Estimates, from a fitted model

For each compound: ML-estimated Poisson's ratio; ML-estimated bulk modulus [GPa]
Dy3Co3.1Al0.9 | 0.33 82
Ga₂Sm₂SrO₇ | 0.27 159
AgZn₂ | 0.34 89
Al₂Dy₂SrS₇ | 0.27 59
NbC₀.₃₈₅₆Sc₀.₅₇₈₄ | 0.30 141
Mn₁.₂Mg₁.₈Bi₀.₄₉₇₅Te₀.₀₁Sb₁.₄₉₂₅ | 0.28 39.1
Ir₀.₈Rh₀.₂ | 0.25 331
SbAs₅ (R32, no. 155) | 0.23 43.7